Approximate values from a learned model for materials that may not exist (not calculations):

When CoMgO11Pt2Zn5 (P-1, no. 2) is calculated with ML-r2SCAN+U, the predicted least direct gap slope with log volume is -1.70 eV.
We ran ML-r2SCAN meta-GGA on YZn3As3 (P63/mmc) and found that its predicted least direct gap slope with log volume is 0.22 eV.
When In2GeS4 (R-3m) is calculated with ML-r2SCAN+rVV10, the predicted least direct gap slope with log volume is 1.40 eV.
We ran ML-r2SCAN+rVV10 on BClH6Se2Si7 (P-1, no. 2) and found that its predicted least direct gap slope with log volume is 1.60 eV.
When BaF6Tc (Fm-3m, no. 225) is calculated with ML-r2SCAN meta-GGA, the predicted least direct gap slope with log volume is -0.11 eV.
We ran ML-r2SCAN meta-GGA on AgBMg4N4 (P-43m) and found that its predicted least direct gap slope with log volume is -3.72 eV.
We ran ML-r2SCAN meta-GGA on Gd4N2SSe2 (Cmcm, no. 63) and found that its predicted least direct gap slope with log volume is 2.81 eV.
We ran ML-r2SCAN meta-GGA on Ba2CuInS4 (P2_1/m, no. 11) and found that its predicted least direct gap slope with log volume is -2.45 eV.
When Ba2S6Se3Zn (Pnma, no. 62) is calculated with ML-r2SCAN+rVV10, the predicted least direct gap slope with log volume is 0.75 eV.
When C2Gd3S2Y (P3m1, no. 156) is calculated with ML-r2SCAN meta-GGA, the predicted least direct gap slope with log volume is 2.84 eV.
We ran ML-r2SCAN+U on RbMnCl3 (rubidium manganese trichloride) (Pnma, no. 62) and found that its predicted least direct gap slope with log volume is 1.59 eV.
When CdV2O6 (cadmium metavanadate) (C2/m, no. 12) is calculated with ML-r2SCAN+rVV10, the predicted least direct gap slope with log volume is 1.65 eV.
We ran ML-r2SCAN+U on O6ScTaV2 (R3, no. 146) and found that its predicted least direct gap slope with log volume is 2.01 eV.
We ran ML-r2SCAN+rVV10 on C8H12N2O3 (P-1, no. 2) and found that its predicted least direct gap slope with log volume is 0.98 eV.
We ran ML-r2SCAN meta-GGA on F2RuS (I4_1/acd, no. 142) and found that its predicted least direct gap slope with log volume is -0.22 eV.
When C16H15MnClN2O2S (P-1, no. 2) is calculated with ML-r2SCAN+rVV10, the predicted least direct gap slope with log volume is 0.90 eV.
We ran ML-r2SCAN+U on BeMnTi2O6 (R3) and found that its predicted least direct gap slope with log volume is 3.91 eV.
We ran ML-r2SCAN meta-GGA on LaNa2O4Y (P-3m1, no. 164) and found that its predicted least direct gap slope with log volume is -3.00 eV.
When BeCdS2 (P3m1, no. 156) is calculated with ML-r2SCAN meta-GGA, the predicted least direct gap slope with log volume is -2.46 eV.
When Y3NbO7 (P-1) is calculated with ML-r2SCAN meta-GGA, the predicted least direct gap slope with log volume is 0.81 eV.
When RbNaPaF7 (C2/c) is calculated with ML-r2SCAN meta-GGA, the predicted least direct gap slope with log volume is -0.32 eV.
We ran ML-r2SCAN meta-GGA on CdO5Se2 (C2/c, no. 15) and found that its predicted least direct gap slope with log volume is -1.09 eV.
We ran ML-r2SCAN+rVV10 on As4Pd3S12Zn (I-42m, no. 121) and found that its predicted least direct gap slope with log volume is 2.12 eV.